Machine-learning estimates for materials that may not exist:

ML-r2SCAN predicts that the HfO$_2$–Nb$_3$Be interface (remark: a learned potential made the glass) has an ideal work of separation with unrelaxed surfaces of 3.1 J/m^2.
ML-r2SCAN+rVV10 predicts that the trigonal Sr$_2$As$_3$O$_9$Cl(0001) surface (P-3, trigonal) has a VBM depth below vacuum of 8.2 eV.